Estimates from a network trained on simulations for possibly hypothetical materials (not simulated directly)

When AgGa [R-3m] is calculated with ML-r2SCAN meta-GGA, the shear modulus is 22.5 GPa.

We ran ML-r²SCAN+U on Ba$_{4}$U$_{4}$CuMoO$_{18}$ [C2] and found that its shear modulus is 47.8 GPa.